Approximate values from a learned model for real and hypothetical materials.

## aluminum nitride (112̄0) (wurtzite structure) with a chromium(110) overlayer
ML-r²SCAN+rVV10 results
remark: this method failed a lab check
ideal work of separation: 2.56 J m-2

## Sr(111) on Li3PO4(110) (lithiophosphate structure)
ML-r²SCAN+rVV10 results
remark: this method failed a lab check
ideal work of separation: 0.44 J m-2

## Au(111) on Sn-ended Ti2SnC(0001) (211 MAX structure)
ML-r²SCAN+rVV10 results
remark: this method failed a lab check
ideal work of separation: 1.92 J m-2

## hafnium oxide (001) (baddeleyite structure) with a gallium(010) overlayer
ML-r²SCAN+rVV10 results
remark: this method failed a lab check
ideal work of separation: 0.98 J m-2

## hafnium nitride (110) (rock salt structure) with an indium(101) overlayer
ML-r²SCAN+rVV10 results
remark: this method failed a lab check
ideal work of separation: 2.25 J m-2

## aluminum fluoride (011̄2) (rhombohedral trifluoride structure) with a sodium(110) overlayer
ML-r²SCAN+rVV10 results
remark: this method failed a lab check
ideal work of separation: 0.65 J m-2

## Sn-terminated strontium stannate (010) (orthorhombic perovskite structure) with a palladium(001) overlayer
ML-r²SCAN+rVV10 results
remark: this method failed a lab check
ideal work of separation: 1.85 J m-2

## W(110) on VC(001) (rock salt structure)
ML-r²SCAN+rVV10 results
remark: this method failed a lab check
ideal work of separation: 4.25 J m-2

## barium fluoride (111) (fluorite structure) with an AgMg(110) overlayer
ML-r²SCAN+rVV10 results
remark: this method failed a lab check
ideal work of separation: 0.56 J m-2

## Ta-terminated tantalum diboride (0001) (aluminium diboride structure) with a cobalt(0001) overlayer
ML-r²SCAN+rVV10 results
remark: this method failed a lab check
ideal work of separation: 5.38 J m-2

## nickel monosilicide (011) (MnP structure) with an iron(110) overlayer
ML-r²SCAN+rVV10 results
remark: this method failed a lab check
ideal work of separation: 3.77 J m-2

## Cu(001) on MoSi-ended Mo3Si(001) (A15 structure)
ML-r²SCAN+rVV10 results
remark: this method failed a lab check
ideal work of separation: 3.51 J m-2